Note: every value here is a machine-learned estimate of the named method's result; none was calculated or measured. Some random noise has been added.

With exchange and correlation described by ML-predicted r²SCAN, the segregation energy (negative when the best interface site is more stable than a site inside the semiconductor) for one vanadium atom in an interstitial position sitting between the Au (fcc) film and the Si(110) surface (remark: an idealized interface) is -1.5 eV.
Applied to the Au interstitial placed at the Hf₅Si₃-on-Si(111) interface (remark: an idealized interface), ML-predicted r²SCAN gives the best-site segregation energy (interface minus semiconductor interior) as -1.5 eV.
The interfacial dopant segregation energy that ML-predicted r²SCAN assigns to Al on a host lattice site at the interface that Si(111) forms with ZrGe (remark: an idealized interface) is about -1.22 eV.
Within ML-predicted r²SCAN, the interfacial dopant segregation energy for interstitial F at the interface that SiGe(100) forms with Cr₃Ge (remark: an idealized interface) comes to -2.2 eV.
